Ge2NbO6(100) surface (P42/mnm, no. 136), from the bulk band edges | ML-r2SCAN+U | IP: 6.09 eV
Sc2ZrWS8(010) surface (Cmmm, no. 65), from the bulk band edges | ML-HSE06 hybrid DFT | IP: 6.61 eV
Li2Ge4B2Au2O13(01-11) surface (P3, no. 143), from the bulk band edges | ML-r2SCAN meta-GGA | IP: 6.02 eV
SbOH3(100) surface (P-1, no. 2), from the bulk band edges | ML-HSE06 hybrid DFT | IP: 5.68 eV
LaGdSeO6(0001) surface (P312, no. 149), from the bulk band edges | ML-r2SCAN+U | IP: 4.88 eV
CaPO4(001) surface (I41/a, no. 88), from the bulk band edges | ML-r2SCAN meta-GGA | IP: 7.60 eV
ScCoF6(0001) surface (P-31c, no. 163), from the bulk band edges | ML-r2SCAN meta-GGA | IP: 10.53 eV
GdTa3O9(001) surface (P21/m, no. 11), from the bulk band edges | ML-HSE06 hybrid DFT | IP: 7.63 eV
SrHF3(101) surface (Pnma, no. 62), from the bulk band edges | ML-HSE06 hybrid DFT | IP: 9.82 eV
NaY(NH2)4 (Cc), (111) surface, from the bulk band edges | ML-r2SCAN meta-GGA | IP: 4.56 eV
Cs2ZnCd3Te2S3 (Cmcm), (001) surface, from the bulk band edges | ML-HSE06 hybrid DFT | IP: 4.02 eV
BaTh(PO4)2(11-2) surface (C2/c, no. 15), from the bulk band edges | ML-HSE06 hybrid DFT | IP: 8.51 eV